Learned estimates of DFT results (not first-principles results).

[ML-DFT (r2SCAN)] ZrZn2As2 (space group I4/mmm): magnetic moment = 0.000 μ_B/atom
[ML-hybrid DFT (HSE06)] Li3ScGa8N10 (space group P21), (100) surface, from the bulk band edges: CBM depth below vacuum = 2.43 eV
[ML-DFT (r2SCAN)] monoclinic La3IrSn3 (space group C2/m): lowest Drude plasma frequency = 1.51 eV
[ML-DFT (r2SCAN)] tetragonal VMn2Cr3 (space group P4/mmm): bulk modulus = 91 GPa
[ML-DFT (r2SCAN)] Sc12ZnIn3 (space group P4/mmm): lowest plasmon energy = 12.9 eV
[ML-DFT (r2SCAN)] orthorhombic Sc3SeRh4 (space group P2_12_12): elastic constant C11 = 220 GPa
[ML-r2SCAN+rVV10 shifted to the HSE06 gap] C15H12N4O4 (space group P-1): ideal solar cell efficiency η (thickness L = 0.5 μm, direct absorption) = 4.1 %
[ML-DFT (r2SCAN)] tetragonal La2TeS4 (space group I4/m): r2SCAN band gap without spin-orbit coupling = 1.66 eV
[ML-r2SCAN+U] tetragonal Ce3PuO4Br4 (space group P4mm): ab-plane effective electron mass = 5.0 m0
[ML-DFT (r2SCAN)] tetragonal Nb4CAs2 (space group I4/mmm): estimated band-gap energy (incl. SOC) = 0.00 eV
[ML-DFT (r2SCAN)] triclinic Ca4Zn5Ga5Pd10 (space group P1): reflectivity at 450 nm = 52.1 %
[ML-r2SCAN+rVV10 and r2SCAN] Ba4Ca2Si3Te12 (space group P1): m* (hole polaron) = 1.11 m0